Estimated by a model fitted to DFT

Within ML-estimated r2SCAN+rVV10, the Ti3AlC(100)/Co3O4(100) interface (remark: this method failed a lab check: work of separation) is found to have a work of separation of 6.89 J/m2.
the CaSb2O6(10-12)/Ca2PI(0001) interface was studied in ML-estimated r2SCAN+rVV10, where its work of separation equals 0.28 J/m2.
the Mo3B2(100)/Nb6C5(021) interface was studied in ML-estimated r2SCAN+rVV10, where its work of separation equals 4.44 J/m2.
Within ML-estimated r2SCAN+rVV10, the ZrGe2(021)/NiSb2(110) interface is found to have a work of separation of 2.04 J/m2.
Pm-3m ScPt(110) on I-43d Cu15Si4(110) was studied in ML-estimated r2SCAN+rVV10, where its work of separation equals 3.07 J/m2.
Within ML-estimated r2SCAN+rVV10, Fm-3m Pd(100) on R-3m CuCrO2(11-20) (remark: this method failed a lab check: work of separation) is found to have a work of separation of 1.9 J/m2.
Within ML-estimated r2SCAN+rVV10, the InP(110)/TlBiS2(10-14) interface is found to have a work of separation of 0.83 J/m2.
the TaP(001)/Fe(100) interface was studied in ML-estimated r2SCAN+rVV10, where its work of separation equals 4.58 J/m2.
the NdMg2(111)/Ti3SiC2(0001) interface was studied in ML-estimated r2SCAN+rVV10, where its work of separation equals 3.36 J/m2.
the SrPd2(111)/WSe2(0001) interface was studied in ML-estimated r2SCAN+rVV10 (remark: this method failed a lab check: work of separation), where its work of separation equals 0.99 J/m2.
the HgIn(11-20)/Sc2O2S(0001) interface was studied in ML-estimated r2SCAN+rVV10 (remark: this method failed a lab check: work of separation), where its work of separation equals 0.49 J/m2.
Within ML-estimated r2SCAN+rVV10, the TaB2(10-11)/Ho2O3(110) interface (remark: this method failed a lab check: work of separation) is found to have a work of separation of 1.46 J/m2.
the CdTe(100)/orthorhombic BaTiO3(100) interface was studied in ML-estimated r2SCAN+rVV10, where its work of separation equals 0.59 J/m2.
the Nb3Te(111)/Fe(110) interface was studied in ML-estimated r2SCAN+rVV10, where its work of separation equals 3.72 J/m2.
Within ML-estimated r2SCAN+rVV10, the LiCl(100)/InSb(110) interface is found to have a work of separation of 0.2 J/m2.
the ZrSi2(010)/MgTe2O5(001) interface was studied in ML-estimated r2SCAN+rVV10 (remark: this method failed a lab check: work of separation), where its work of separation equals 2.33 J/m2.
the RbH(100)/Pb2ZrTiO6(110) [perovskite (100)] interface was studied in ML-estimated r2SCAN+rVV10, where its work of separation equals 1.67 J/m2.
Within ML-estimated r2SCAN+rVV10, the Ni2B(110)/CsPbF3(100) interface (remark: this method failed a lab check: work of separation) is found to have a work of separation of 1.08 J/m2.
Within ML-estimated r2SCAN+rVV10, P4/mmm TaRu(101) on P42/mnm ZnF2(100) (remark: this method failed a lab check: work of separation) is found to have a work of separation of 2.39 J/m2.
Within ML-estimated r2SCAN+rVV10, the AlSb(110)/AlTaO4(010) interface is found to have a work of separation of 0.74 J/m2.
Within ML-estimated r2SCAN+rVV10, the WS2(0001)/NaInS2(10-14) interface is found to have a work of separation of 0.29 J/m2.
the ThSe(100)/Hf5Te4(110) interface was studied in ML-estimated r2SCAN+rVV10, where its work of separation equals 0.9 J/m2.
Within ML-estimated r2SCAN+rVV10, the HoS(100)/tetragonal YSi2(101) interface is found to have a work of separation of 1.45 J/m2.
Within ML-estimated r2SCAN+rVV10, Tl(0001)/diamond-type C(111) (remark: this method failed its lab check) is found to have a work of separation of 0.66 J/m2.